These calculated values have been blurred a little, so none is exact

rock-salt TiC, diffusion of Ti-site Ni via Ti vacancies by approximate r2SCAN meta-GGA (remark: The search reached its limit of time before it had tried every likely hop, so a lower path is likelier than usual; The C atoms round a vacancy of Ti can bond to each other in many ways, of which a search meets only some) -> 3D migration barrier 5.81 eV
cubic Sc2O3 (#206), defect pair of a Mg substitutional on Sc and a Si substitutional on Sc by approximate HSE06 hybrid DFT -> E_bind for neutral pair from neutral constituents (energy cost of separating the pair) 4.38 eV
InP, defect pair of a C substitutional on P and a Zn substitutional on In by approximate HSE06 hybrid DFT (remark: C_P–Zn_In(+2) can rearrange into a lower defect; the host may rearrange around C_P–Zn_In(+2)) -> (+2/−1) thermodynamic transition level below the conduction band edge 0.86 eV
β-Ga2O3, defect pair of a Be substitutional on Ga and a Ti substitutional on Ga by approximate HSE06 hybrid DFT -> E_bind for neutral pair from neutral constituents (energy cost of separating the pair) 2.92 eV
AlN, defect pair of a Hf substitutional on Al and a S substitutional on N by approximate HSE06 hybrid DFT -> (+2/+1) thermodynamic transition level above the valence band edge 3.7 eV
BN (F-43m), Pd migration by the interstitial mechanism, zinc-blende, charge +2, unpaired electrons: 2 by approximate r2SCAN meta-GGA (remark: If the spin changes on the way, to 0 unpaired electrons, the barrier in r2SCAN could be as low as 2.29 eV; In HSE06 the form with 0 unpaired electrons is 0.10 eV lower, and its own barrier is 2.36 eV) -> 3D migration barrier 2.45 eV
β-Si3N4, defect pair of a C substitutional on N and a vacant N site by approximate HSE06 hybrid DFT -> E_bind for p-type limit, E_F = E_v (energy cost of separating the pair) -0.94 eV
Ge, defect pair of a monovacancy and H in an interstitial position by approximate HSE06 hybrid DFT (remark: at or just beyond a band edge in HSE06) -> (+1/0) thermodynamic transition level above the valence band edge 0 eV
MgO, defect pair of a Ga substitutional on Mg and a vacant O site by approximate HSE06 hybrid DFT -> (+2/+1) thermodynamic transition level above the valence band edge 3 eV
theta-Al2O3, defect pair of a Ga substitutional on Al and a N substitutional on O by approximate HSE06 hybrid DFT -> E_bind for Ga_Al^{×} + N_O′ → (Ga_Al-N_O)′ (energy cost of separating the pair) 0.45 eV
alpha-quartz GeO2 (#152), defect pair of a N substitutional on O and a N substitutional on O by approximate HSE06 hybrid DFT -> E_bind for E_F = E_v + E_g/2 (energy cost of separating the pair) 1.5 eV
monoclinic ZrO2, defect pair of a N substitutional on O and a Sc substitutional on Zr by approximate HSE06 hybrid DFT (remark: N_O–Sc_Zr(0) is lower with its parts further apart) -> E_bind for neutral pair from neutral constituents (energy cost of separating the pair) 1.88 eV
monoclinic HfO2 (#14), defect pair of a La substitutional on Hf and a N substitutional on O by approximate HSE06 hybrid DFT (remark: La_Hf–N_O(+2) has rearranged away from the named sites; the host may rearrange around La_Hf–N_O(+2); La_Hf–N_O(+1) has rearranged away from the named sites; the host may rearrange around La_Hf–N_O(+1)) -> (+2/+1) thermodynamic transition level above the valence band edge 1.3 eV
GaN, defect pair of an As substitutional on N and a C substitutional on N by approximate HSE06 hybrid DFT -> (+1/0) thermodynamic transition level above the valence band edge 0.78 eV
Si, diffusion of Si-site Ga via Si vacancies, charge state -1, unpaired electrons: 2 by approximate r2SCAN meta-GGA -> 3D migration barrier 1.56 eV
HfZrO4 (Pc), Sc on Hf's site next to Si on Hf's site, an ordered alloy by approximate HSE06 hybrid DFT -> E_bind for neutral pair from neutral constituents (energy cost of separating the pair) 0.74 eV